Crystal & Space group & System & Method & Remark & (0/-) charge transition level above the VBM [eV] \\
\hline
Cu$_2$Mg$_2$Sr$_3$As$_4$ & P$\bar{3}$m1, #164 & $\mathrm{Li_{Sr}}$ defect & ML-r2SCAN with HSE06 band edges & further charges may be stable & 0.0 \\
Sr2ZnO3 & C2/c & Li on Zn's site & ML-r2SCAN with HSE06 band edges & further charges may be stable & 0.9 \\
InP & P6$_3$mc, #186 & $\mathrm{Mg_{In}}$ defect & ML-r2SCAN+rVV10 with HSE06 band edges & further charges may be stable & 0.0 \\
LaCuS$_2$ & P3m1, #156 & $\mathrm{Zr_{La}}$ defect & ML-HSE & further charges may be stable & 2.2 \\
BaLiAs & P$\bar{6}$m2, #187 & $\mathrm{Ge_{As}}$ defect & ML-r2SCAN+rVV10 with HSE06 band edges & further charges may be stable & 0.6 \\
Ag2CdSnS4 & I-4 & N on S's site & ML-HSE & further charges may be stable & 0.7 \\
Sb$_2$Se$_3$O$_{12}$ & P2$_1$/c, #14 & $\mathrm{Cl_{O}}$ defect & ML-r2SCAN with HSE06 band edges & further charges may be stable & 2.5 \\
BeCd2ZnTe4 & I-4 & Li on Zn's site & ML-r2SCAN+rVV10 with HSE06 band edges & further charges may be stable & 0.1 \\
ScYSe$_3$ & C2/m, #12 & $\mathrm{As_{Se}}$ defect & ML-HSE & further charges may be stable & 0.5 \\
Mg$_5$BaAs$_4$ & P$\bar{3}$m1, #164 & $\mathrm{Mn_{Ba}}$ defect & ML-DD-RSH-CAM & further charges may be stable & 1.1 \\
Ca$_3$SrGe$_2$ & Pmc2$_1$, #26 & $\mathrm{Li_{Sr}}$ defect & ML-HSE & further charges may be stable & 0.0 \\
RhCuO$_2$ & R$\bar{3}$m, #166 & $\mathrm{N_{O}}$ defect & ML-r2SCAN with HSE06 band edges & further charges may be stable & 1.0 \\
CdCu$_2$GeTeSe$_3$ & Cm, #8 & $\mathrm{Mg_{Cd}}$ defect & ML-r2SCAN+rVV10 with HSE06 band edges & further charges may be stable & 1.2 \\
Zn$_3$CaO$_4$ & Cm, #8 & $\mathrm{C_{O}}$ defect & ML-HSE & further charges may be stable & 2.5 \\
Mg2Ge2AsP3 & C2 & Bi on Ge's site & ML-r2SCAN with HSE06 band edges & further charges may be stable & 1.5 \\
NiGa35N36 & P3m1 & Zn on Ni's site & ML-r2SCAN with HSE06 band edges & further charges may be stable & 1.6 \\
Sn$_3$In$_4$O$_{12}$ & P1, #1 & $\mathrm{Fe_{In}}$ defect & ML-HSE & further charges may be stable & 2.6 \\
BeS & F$\bar{4}$3m, #216 & $\mathrm{Ru_{Be}}$ defect & ML-DD-RSH-CAM & further charges may be stable & 4.0 \\
ZrK$_2$Si$_3$O$_9$ & P6$_3$/m, #176 & $\mathrm{Nb_{Zr}}$ defect & ML-DD-RSH-CAM & further charges may be stable & 7.1 \\
Al$_2$CaO$_4$-II & - & $\mathrm{C_{O}}$ defect & ML-r2SCAN with HSE06 band edges & further charges may be stable & 3.9 \\
RuFeTiSi & F$\bar{4}$3m, #216 & $\mathrm{B_{Si}}$ defect & ML-r2SCAN with HSE06 band edges & further charges may be stable & 0.0 \\
GaZn$_2$NaO$_4$ & I$\bar{4}$2m, #121 & $\mathrm{Na_{Zn}}$ defect & ML-r2SCAN with HSE06 band edges & further charges may be stable & 1.0 \\
P$_2$Te$_2$O$_9$ & Cc, #9 & $\mathrm{Br_{Te}}$ defect & ML-r2SCAN with HSE06 band edges & further charges may be stable & 2.2 \\
InLaTe$_3$ & Cmc2$_1$, #36 & $\mathrm{In_{La}}$ defect & ML-DD-RSH-CAM & further charges may be stable & 1.2 \\